Neural-network predictions for materials that may not exist (not first-principles results).

ML-r²SCAN predicts that PtNiGa2Ti12 (space group C2/m) has a compression modulus of 131 GPa.
ML-r²SCAN+rVV10 predicts that Al4O5F2 (space group C2/m) has an average electron effective mass of 0.48 m_0.
ML-r²SCAN predicts that Hf3Zr3B3Mo4C4 (space group P-43m) has an electrical resistivity at 300 K of 52 uOhm cm.
ML-r²SCAN predicts that Ra3Si6O12N2 (space group P-3) has a direction-averaged coefficient of linear thermal expansion (CLTE) at 300 K of 8.6 ppm/°C.
ML-HSE predicts that Zn2NBr (space group P-3m1) has an estimated energy band gap of 2.60 eV.
ML-r²SCAN with HSE06's shift predicts that amorphous Hf94N6 oxynitride with 66% N (remark: a learned potential made the glass; this method failed a lab check) has an estimated optical band gap (Tauc) of 2.99 eV.
ML-r²SCAN+D3 gives Ge0.36As0.25S0.19Se0.16Sb0.04 glass (remark: a learned potential made the glass) an estimated bandgap without tail states of 1.36 eV.
ML-r²SCAN+rVV10 with HSE06 band edges predicts that the Al(111) [Fm-3m]/MgSiN2(120) [Pna21] interface (remark: this method failed a lab check) has an electron Schottky barrier of 2.61 eV.